calcium orthoplumbate (space group Pbam, orthorhombic); ML-DFT-r2SCAN; electron density of states mass: 0.4 m_e
gold selenide (AuSe<sub>4</sub>) (space group Ccce, orthorhombic), V<sub>Au</sub><sup>0</sup>, Au-rich; ML-DFT-r2SCAN; unrelaxed formation energy: 1.3 eV